Within ML-DFT-r2SCAN, monoclinic RbLiCd3O4 (Cm, no. 8) is found to have a m_e* of 0.275 m_0.
Within ML-HSE06 + spin-orbit coupling, the In0.75Al0.25As0.3125P0.125Sb0.5625–GaSb heterointerface, coherently strained to (110)-oriented Zn0.3125Mg0.6875Te (remark: this method failed a lab check) is found to have a ΔE_c (GaSb relative to In0.75Al0.25As0.3125P0.125Sb0.5625) of 0.18 eV.
Si0.78Y0.14Ge0.08O1.93 glass was studied in ML-r²SCAN+rVV10 (remark: a learned potential made the glass), where its material density equals 2.77 g cm⁻³.
Within ML-DFT-r2SCAN, Pt at infinite dilution in hexagonal Mg (P6/mmm, no. 191) is found to have an enthalpy of dissolution of the solute from its elemental form of -1.83 eV.